Machine-learning estimates, not calculations

crystal; symmetry; system; functional; result
zinc-blende GaAs; -; one F atom in place of a host As atom directly beside substitutional Si on the Ga site; ML-estimated HSE06; binding energy (positive if they attract) (F_As(-2) + Si_Ga(+1) + 2 e⁻ → F_As–Si_Ga(-3)) 1.28 eV
InGaZnO4; P2/m; O_i interstitial beside Al substituting for In, an ordered alloy; ML-estimated HSE06; energy lowering upon pairing, Al_In(0) + O_i(+1) → Al_In–O_i(+1) 0.55 eV
zinc-blende AlAs; -; Mg on Al's site next to a vacancy of Al; estimated HSE06; complex binding energy for total charge -3 -0.4 eV
monoclinic ZrO2; -; complex of La at a Zr site and W replacing a Zr atom; estimated HSE06; binding energy of the pair in charge state +2 0.37 eV
silicon; -; complex of Pt occupying one Si site and Au occupying one Si site at nearest-neighbour separation; surrogate HSE06; binding energy (attraction positive) for Au_Si(0) + Pt_Si(0) → Au_Si–Pt_Si(0) 1.48 eV
ZB InP; -; O on the P sublattice and W on the In sublattice on neighbouring sites; ML-HSE06; binding energy (positive if they attract) (O_P(0) + W_In(+1) → O_P–W_In(+1)) 0.81 eV
diamond; -; Zn on C's site next to interstitial N; surrogate HSE06; energy released by the reaction Zn_C(0) + N_i(0) → Zn_C–N_i(0) 3.55 eV
baddeleyite-type HfO2; -; extra, interstitial F atom beside La in place of one Hf atom; ML-estimated HSE06; binding energy for all-neutral constituents 1.79 eV
rutile GeO2; P42/mnm; one P atom in place of a host Ge atom with the K_Ge substitutional defect as its nearest neighbour; ML-predicted HSE06; binding energy associated with K_Ge(-1) + P_Ge(+1) → K_Ge–P_Ge(0) 1.41 eV
SiGe, ordered as zinc blende (the real alloy is random); -; vacant Ge site paired with one O atom in place of a host Ge atom at nearest-neighbour distance; surrogate HSE06; charge-neutral pair binding energy 1.8 eV
wurtzite GaN; -; Ta_Ga substitution next to a Ga_i interstitial; ML-HSE06; binding energy (attraction positive) for Ta_Ga(+1) + Ga_i(+1) → Ta_Ga–Ga_i(+2) 0.54 eV
α-quartz SiO2; P3221; complex of substitutional Cd on the Si sublattice and Zr in place of one Si atom; estimated HSE06; reaction energy gain for Cd_Si(0) + Zr_Si(0) → Cd_Si–Zr_Si(0) 0.88 eV
bixbyite In2O3; -; first-neighbour pair formed by C at a site normally held by O and an interstitial Ni atom; estimated HSE06; pair binding energy at total charge +6 -1.97 eV
4H-SiC; -; Ti_Si substitutional defect in the first coordination shell of the Zn_C substitutional defect; estimated HSE06; binding energy for Ti_Si(0) + Zn_C(-2) → Ti_Si–Zn_C(-2) 0.55 eV
β-Ga2O3; -; Cr atom at an interstitial site beside Y at a Ga site; ML-predicted HSE06; binding energy of the complex formed via Y_Ga(0) + Cr_i(0) → Y_Ga–Cr_i(0) 0.19 eV
α-Al2O3; -; As on O's site next to Mo on Al's site; ML-HSE06; binding energy (attraction positive) for As_O(-1) + Mo_Al(+1) → As_O–Mo_Al(0) 1.84 eV